Approximate values from a learned model for real and hypothetical materials.

* AlZn6Ga7O18 (P1), (001) surface: ML-r²SCAN predicted gap at face 2.2 eV
* potassium ferrite (KFeO2) (P31c), (11-21)-oriented surface: ML-r²SCAN predicted gap at face 1.4 eV
* Fe2Zn3O7 (Cmc21), (130)-oriented surface: ML-r2SCAN+U predicted gap at face 0.4 eV
* In2Ca2O5 (Ima2), (010)-oriented surface: ML-r²SCAN predicted gap at face 1.6 eV
* CdZnSe2 (Pna21), (100)-oriented surface: ML-r2SCAN+rVV10 predicted gap at face 1.4 eV
* barium cyanamide (BaCN2) (R-3m), (01-15)-oriented surface: ML-r²SCAN predicted gap at face 2.7 eV
* cuprous ferrite (CuFeO2) (R-3m), (01-15)-oriented surface: ML-r2SCAN+U predicted gap at face 0.8 eV
* gadolinium titanium niobate (GdTiNbO6) (P21/c), (11-2)-oriented surface: ML-r²SCAN predicted gap at face 3.4 eV
* MgBa2Se3 (Pnma), (010)-oriented surface: ML-r2SCAN+rVV10 predicted gap at face 2.2 eV
* MgLiSb (P4/nmm), (100)-oriented surface: ML-r²SCAN predicted gap at face 1.0 eV
* GdLaO2Cl2 (P4mm), (110)-oriented surface: ML-r²SCAN predicted gap at face 4.0 eV
* sodium manganese trifluoride (NaMnF3) (Pm-3m), (210)-oriented surface: ML-r2SCAN+U predicted gap at face 2.8 eV
* titanium triselenide (TiSe3) (P21/m), (20-1)-oriented surface: ML-r2SCAN+rVV10 predicted gap at face 0.2 eV
* AgSb2RhF15 (P21/m), (30-1)-oriented surface: ML-r2SCAN+rVV10 predicted gap at face 0.4 eV
* AuSn2NbO8 (Cmmm), (100) surface: ML-r2SCAN+U predicted gap at face 0.8 eV
* La3SbO7 (Cmcm), (010)-oriented surface: ML-r²SCAN predicted gap at face 3.1 eV
* OsSm2NaO6 (P21/c), (001)-oriented surface: ML-r²SCAN (remark: 4f levels left out) predicted gap at face 1.2 eV
* neodymium pyrogermanate (Nd2Ge2O7) (C2/m), (100)-oriented surface: ML-r²SCAN (remark: 4f levels left out) predicted gap at face 4.1 eV
* platinum(IV) oxide (PtO2) (C2/c), (010)-oriented surface: ML-r2SCAN+rVV10 predicted gap at face 0.1 eV
* YSr2AsO6 (P21/c), (001)-oriented surface: ML-r²SCAN predicted gap at face 3.2 eV
* Mg2GeSiN4 (P21), (100) surface: ML-r²SCAN predicted gap at face 2.0 eV
* CaRa5O6 (C2/m), (001)-oriented surface: ML-r²SCAN predicted gap at face 2.0 eV
* Sc2MnTeO8 (Cmmm), (010)-oriented surface: ML-r2SCAN+U predicted gap at face 0.9 eV
* AlMnF3 (P-1), (-113)-oriented surface: ML-r2SCAN+U+rVV10 predicted gap at face 1.5 eV
* ThSO4 (I41/amd), (100)-oriented surface: ML-r2SCAN+U predicted gap at face 4.3 eV
* Cd4HgO5 (R-3m), (10-11)-oriented surface: ML-r²SCAN predicted gap at face 0.0 eV
* BrO2F (P212121), (100)-oriented surface: ML-r2SCAN+rVV10 predicted gap at face 3.5 eV
* Bi2Sr2O2Se3 (C2/m), (001)-oriented surface: ML-r²SCAN predicted gap at face 1.5 eV
* MoTiSc2O8 (Cmmm), (100)-oriented surface: ML-r²SCAN predicted gap at face 1.7 eV
* BaTe (Fm-3m), (111) surface: ML-r2SCAN+rVV10 predicted gap at face 1.5 eV
* Zn2SrF6 (P-31m), (11-20)-oriented surface: ML-r²SCAN predicted gap at face 5.1 eV
* Ag2BaS2 (P-3m1), (10-12)-oriented surface: ML-r²SCAN predicted gap at face 1.2 eV